Within ML-r²SCAN+rVV10, a neutral vacant Tl site (Va_Tl) in TlInNiTe3P3 (P-4m2, no. 115) (Tl-rich) is found to have a formation energy of 0.73 eV.
hafnium silicate with a GaNi metal gate was studied in ML-r2SCAN (remark: a learned potential made the glass; this method failed a lab check), where its effective work function (EWF) equals 4.35 eV.
In/Pt site exchange in La2PtInO6 (P21/c, no. 14) (charge: 0) was studied in ML-r2SCAN, where its defect formation energy E_form of a closely spaced antisite pair equals -0.37 eV.
Within ML-r²SCAN+rVV10, Bi(0001) on CaO(001) (rock salt structure) (remark: this method failed a lab check) is found to have an ideal work of separation (W_sep) of 0.33 J/m².